Estimated by a model fitted to DFT

According to estimated r2SCAN+rVV10, Hf5Al3N (10-10) with a PrCd (100) overlayer has an ideal work of separation of 2.47 J/m².
According to estimated r2SCAN+rVV10, Sr2NBr (0001) with a hexagonal ZnS (0001)B overlayer has an ideal work of separation of 0.26 J/m².